All results below come from a machine-learned surrogate that estimates what the named method would give; none is a calculation or measurement. Some random noise has been added.

Note on one O atom in an interstitial position bound to the vacancy-centred Al2V cluster in Ge (remark: all defects neutral): binding energy of the added interstitial with ML-HSE06 is 3.22 eV.
ML-r2SCAN puts the minimum segregation energy (interface minus semiconductor interior, at the most favourable site) for As substituting for Si placed at the NbNi3-on-SiGe(001) interface (remark: an idealized interface) at -0.93 eV.
As for the 1NN complex of an extra Pd atom between lattice sites with a single Li interstitial in wurtzite AlN, the binding energy (drop in energy from two distant neutral defects to one neutral pair) with ML-HSE06 comes out at 2.0 eV.
In the case of the Ti5Sn3/Si(111) heterointerface hosting the Zr interstitial (remark: an idealized interface), the dopant segregation energy (positive if the dopant prefers the semiconductor interior to every interface site) from ML-r2SCAN is about -2.92 eV.
In this work, the interfacial work of separation (both surfaces relaxed, impurity retained by the one that binds it more strongly) for a layer of NiAl(110) on a substrate of TiO2-ended SrTiO3(001) (cubic perovskite structure) with C at 1/2 monolayer coverage sandwiched between them (remark: this method failed a lab check: a work of adhesion's change between two substrates) at the ML-r2SCAN+rVV10 level is about 1.1 J/m².
What does ML-HSE06 give for the interstitial trapping energy of interstitial Ta held at a vacancy with three N on neighbouring lattice sites in Ge (remark: all defects neutral)? 4.8 eV.
The short answer is that the ML-HSE06 association energy (energy released on pairing, with all species neutral) for the Se_O substitutional defect adjacent to one Pt atom in an interstitial position in zircon, ZrSiO4 is 1.0 eV.
In the case of a single Fe interstitial at the junction of CuZn (relaxed from COD 9008814) and Ge(111) (remark: an idealized interface), the segregation energy (energy change on moving the dopant from inside the semiconductor to its most stable interface site) from ML-r2SCAN is -1.70 eV.
The ML-HSE06 data give the total binding energy for a vacancy whose nearest neighbours include one Al and one Bi in germanium (remark: all defects neutral) as about 2.5 eV.
The ML-r2SCAN value of the relaxed interfacial work of separation for the Cd(0001)/TiO2-ended cubic perovskite-type BaTiO3(001) interface with H at 10.5 atoms per nm² (remark: not checked against measurements) is about 0.2 J/m².
For the trapping energy (energy released when the neutral cluster binds one more neutral interstitial) for the Ni_i defect bound to a monovacancy with one N substituted in its first shell in Ge, the ML-HSE06 value is 3.3 eV.
We report the ML-HSE06 neutral complex binding energy for the first-neighbour pair formed by the Br-on-O substitution and one F atom in an interstitial position in β-Ga2O3 as 1.86 eV.
The value we adopt for the ML-r2SCAN+rVV10 relaxed work of separation of an overlayer of Mo(110) on Ru-ended RuSi(111) (caesium chloride structure) with 8.5 atoms/nm² of O at the buried interface (remark: this method has passed no lab check, and failed one on pairs that react) is 1.93 J/m².
For the Ru(0001)-on-baddeleyite-type HfO2(-111) interface carrying 0.57 ML of S (remark: this method failed a lab check: a work of adhesion's change between two substrates), the relaxed separation work at the ML-r2SCAN+rVV10 level of theory is 0.6 J/m2.
For the In-on-Si substitution located at the Si(001)/NiAs2 (relaxed from COD 9012572) boundary (remark: an idealized interface), the segregation energy per dopant atom expected from ML-r2SCAN is -1.25 eV.
With exchange and correlation described by ML-r2SCAN, the relaxed separation energy per unit area for the Bi(0001)-on-Mo-ended SrMoO3(001) (cubic perovskite structure) interface carrying 1.4e15 O atoms per square centimetre (remark: not checked against measurements) is 0.89 J/m².
For an interstitial vanadium atom at the interface that Ge(001) forms with Ni2Si (remark: an idealized interface), the segregation energy (final minus initial energy as the dopant leaves the semiconductor interior for the best interface site) expected from ML-r2SCAN is about -2.6 eV.
Checked the ML-r2SCAN relaxed separation work for Rh(111)/LiNbO3(11-20) (lithium niobate structure) with 2.4e14 atoms/cm² of H between film and substrate (remark: not checked against measurements) and got 0.70 J/m2.
